Q: What does ML-r²SCAN+rVV10 give for a CoF2 (100)/Ba3MgNb2O9 (01-11) junction (remark: this method failed a lab check)?
A: The W_sep is 1.32 J/m2.

Q: What does ML-r²SCAN+rVV10 give for a ZnSnP2 (110)/tetragonal BaTiO3 (100) junction (remark: this method failed a lab check)?
A: The W_sep is 0.79 J/m2.

Task: estimate the ML-r²SCAN+rVV10 result for a SrWO4 (101)/InP (100) junction (remark: this method failed a lab check).
Answer: W_sep 0.71 J/m2

Task: estimate the ML-r²SCAN+rVV10 result for a NaInS2 (10-14)/InP (110) junction (remark: this method failed a lab check).
Answer: W_sep 0.58 J/m2

Q: What does ML-r²SCAN+rVV10 give for Fm-3m SrTe(100) on P4/mmm MnPt(110), fit 2 (remark: this method failed a lab check)?
A: The W_sep is 1.31 J/m2.

Q: What does ML-r²SCAN+rVV10 give for R-3m Sb(0001) on P3121 Se(10-10), fit 2 (remark: this method failed a lab check)?
A: The W_sep is 0.27 J/m2.

Q: What does ML-r²SCAN+rVV10 give for a TiB2 (10-11)/DyCl3 (010) junction (remark: this method failed a lab check)?
A: The W_sep is 0.29 J/m2.

Task: estimate the ML-r²SCAN+rVV10 result for a cubic CdS (100)/RbHoS2 (10-14) junction (remark: this method failed a lab check).
Answer: W_sep 0.75 J/m2

Task: estimate the ML-r²SCAN+rVV10 result for P42/mnm CoGa3(111) on F-43m BeTe(110) (remark: this method failed a lab check).
Answer: W_sep 0.82 J/m2

Task: estimate the ML-r²SCAN+rVV10 result for Fm-3m Al(111) on Fd-3m C(110), fit 2 (remark: this method failed a lab check).
Answer: W_sep 3.98 J/m2

Task: estimate the ML-r²SCAN+rVV10 result for a NbIr (110)/Cr2AlC (0001) junction (remark: this method failed a lab check).
Answer: W_sep 5.59 J/m2

Task: estimate the ML-r²SCAN+rVV10 result for P-4m2 AlInP2(001) [zincblende (100)] on Pm-3m Sc3InN(100), fit 2 (remark: this method failed a lab check).
Answer: W_sep 2.22 J/m2

Q: What does ML-r²SCAN+rVV10 give for a LiO (0001)/Ru (0001) junction (remark: this method failed a lab check)?
A: The W_sep is 1.99 J/m2.

Q: What does ML-r²SCAN+rVV10 give for a ZrGeO4 (001)/GaAs (100) junction, fit 2 (remark: this method failed a lab check)?
A: The W_sep is 0.77 J/m2.

Q: What does ML-r²SCAN+rVV10 give for a Pt (100)/MgAl2O4 (100) junction (remark: this method failed a lab check)?
A: The W_sep is 1.74 J/m2.

Task: estimate the ML-r²SCAN+rVV10 result for Fm-3m KCl(100) on P63mc InN(11-20) (remark: this method failed a lab check).
Answer: W_sep 0.57 J/m2